Machine-learning estimates, not calculations

Compound; System; Theory; Binding energy (positive if they attract) (Fe_Hf(-2) + Sr_Hf(-2) → Fe_Hf–Sr_Hf(-4)) [eV]
monoclinic HfO2; Sr at a site normally held by Hf and the Fe-on-Hf substitution side by side; estimated HSE06; -0.66